Learned estimates of DFT results for real and hypothetical materials (not calculations)

Within ML-r²SCAN + spin-orbit coupling, ZnRb2GeSe3 in P1, No. 1 is found to have a spin-splitting energy ΔE (VB) of 19.3 meV. KRbLiV4AgO12 in R-3m was studied in ML-r²SCAN + spin-orbit coupling, where its spin-splitting energy ΔE (VB) equals 0.0 meV. Within ML-r²SCAN + spin-orbit coupling, K3LaGeBi2Se9 in P1 is found to have a spin-splitting energy ΔE (VB) of 30.2 meV. Within ML-r²SCAN + spin-orbit coupling, Ce2LiTl3Se6 in I4, No. 79 is found to have a spin-splitting energy ΔE (VB) of 2.1 meV. Within ML-r²SCAN + spin-orbit coupling, C5H6Br2HgI2N2 in P-1, No. 2 is found to have a spin-splitting energy ΔE (VB) of 0.0 meV. Within ML-r²SCAN + spin-orbit coupling, Cs4Al2Se5 in P-1 is found to have a spin-splitting energy ΔE (VB) of 0.0 meV. Within ML-r²SCAN + spin-orbit coupling, MgBiNaCl6 in P-31c, No. 163 is found to have a spin-splitting energy ΔE (VB) of 0.0 meV. Ga2NaRbCl8 in R-3, No. 148 was studied in ML-r²SCAN + spin-orbit coupling, where its spin-splitting energy ΔE (VB) equals 0.0 meV. Within ML-r²SCAN + spin-orbit coupling, YbGeH4I3Br3 in P-1, No. 2 is found to have a spin-splitting energy ΔE (VB) of 0.0 meV. Within ML-r²SCAN + spin-orbit coupling, TlLiI4 in P2_1/c, No. 14 is found to have a spin-splitting energy ΔE (VB) of 0.0 meV. Within ML-r²SCAN + spin-orbit coupling, Sb4W4S5O15 in P3_121, No. 152 is found to have a spin-splitting energy ΔE (VB) of 1.0 meV. FeS2Br4O5 in Fdd2 was studied in ML-r²SCAN + spin-orbit coupling, where its spin-splitting energy ΔE (VB) equals 1.9 meV. Within ML-r²SCAN + spin-orbit coupling, LuCu7S4 in P4/n is found to have a spin-splitting energy ΔE (VB) of 0.0 meV. cesium tetrabromogallate in P2/c, No. 13 was studied in ML-r²SCAN + spin-orbit coupling, where its spin-splitting energy ΔE (VB) equals 0.0 meV. Within ML-r²SCAN + spin-orbit coupling, C16H9NI6 in Pc is found to have a spin-splitting energy ΔE (VB) of 12.3 meV. Within ML-r²SCAN + spin-orbit coupling, RaSe3 in P-421m is found to have a spin-splitting energy ΔE (VB) of 2.1 meV.